A fitted model's guesses for real and hypothetical materials (not simulated directly)

Within ML-r2SCAN and r2SCAN+rVV10, Ba2GaS5Y (No. 2) is found to have a static permittivity of 12.0.

Within ML-DFT (r2SCAN), AuCs2FrHgSe3 (No. 127) is found to have a static permittivity of 9.1.

Mg2YW2O8(AsO4) (I41/a) was studied in ML-DFT (r2SCAN), where its static permittivity equals 14.0.

Bi3LiS5 (No. 12) was studied in ML-r2SCAN+rVV10, where its static permittivity equals 109.

PS4V (No. 2) was studied in ML-r2SCAN+rVV10 and PBEsol+U, where its static permittivity equals 8.8.

CeCs2O3 (No. 36) was studied in ML-r2SCANh, where its static permittivity equals 11.9.

Ba2BiInS5 (Cmc21) was studied in ML-r2SCAN and r2SCAN+rVV10, where its static permittivity equals 22.0.

BiGd3O24Pd6V4Zn2 (No. 2) was studied in ML-DFT (r2SCAN), where its static permittivity equals 18.3.

Within ML-r2SCAN+rVV10, Ag2CdSnS4 (I-42m) is found to have a static permittivity of 9.7.

Within ML-DFT (r2SCAN), RaTiO3 (Pm-3m) is found to have a static permittivity of 137.

Within ML-r2SCAN and r2SCAN+rVV10, Ba2CdS6U (No. 12) is found to have a static permittivity of 19.8.

O7Ru2Si (No. 87) was studied in ML-r2SCANh, where its static permittivity equals 24.1.

Within ML-r2SCAN and r2SCAN+rVV10, In2S3SeZn (No. 1) is found to have a static permittivity of 9.2.

La2Nb2O9Sr (No. 36) was studied in ML-HSEsol, where its static permittivity equals 63.8.

Within ML-r2SCANh, InTa(PO4)2 (C2/m) is found to have a static permittivity of 18.9.

Within ML-HSEsol, P8Si4SrZn3 (No. 1) is found to have a static permittivity of 13.5.

Within ML-DFT (r2SCAN), InP3RaTh (No. 63) is found to have a static permittivity of 22.7.

C2H5NaN3O3PS2 (No. 2) was studied in ML-r2SCAN and r2SCAN+rVV10, where its static permittivity equals 4.79.

Within ML-r2SCAN and r2SCAN+rVV10, GaLa3Te6 (No. 36) is found to have a static permittivity of 14.6.

Cu2Ga3O6Rb (No. 3) was studied in ML-r2SCAN and r2SCAN+rVV10, where its static permittivity equals 8.6.

Within ML-r2SCAN0, Hf2O6Si (No. 98) is found to have a static permittivity of 11.2.

Na4LaPa2F17 (C2/c) was studied in ML-DFT (r2SCAN), where its static permittivity equals 9.6.

Mg4RuO5 (I4/m) was studied in ML-DFT (r2SCAN), where its static permittivity equals 12.2.

AsPRu (No. 14) was studied in ML-DFT (r2SCAN), where its static permittivity equals 29.0.

Within ML-r2SCAN+U, with HSE06's ε∞, Li2Mn2(SO4)3 (Pbcn) is found to have a static permittivity of 7.2.

Within ML-r2SCAN+rVV10, Ge2Nd2PbSe8 (No. 15) is found to have a static permittivity of 19.2.

As2K2Ti (No. 72) was studied in ML-r2SCAN+rVV10, where its static permittivity equals 14.2.

C4H6N2O4 (No. 2) was studied in ML-hybrid DFT (HSE06), where its static permittivity equals 4.12.

Within ML-r2SCAN and r2SCAN+rVV10, CaCd2Te3 (No. 164) is found to have a static permittivity of 24.0.

PrTiF7 (P21) was studied in ML-DFT (r2SCAN), where its static permittivity equals 9.0.

BaLaSbTe (No. 160) was studied in ML-r2SCAN and r2SCAN+rVV10, where its static permittivity equals 18.7.

Within ML-hybrid DFT (HSE06), O6RuTe2 (No. 14) is found to have a static permittivity of 10.5.